Estimates for ideal, clean interfaces

Pnma CaTiO3(001) on Fm-3m Rb2Se(110); ML-predicted r2SCAN+rVV10; work of separation W_sep 0.79 J m-2
3C-Ag(100)/rhombohedral SmSI(0001) junction; ML-predicted r2SCAN+rVV10 (remark: this method failed a lab check: work of separation); work of separation W_sep 0.43 J m-2
L12 NbRh3(110)/face-centered cubic Pt(100) junction; ML-predicted r2SCAN+rVV10; work of separation W_sep 5.49 J m-2
tetragonal MoO2(100)/face-centered cubic Pd(100) junction; ML-predicted r2SCAN+rVV10; work of separation W_sep 1.62 J m-2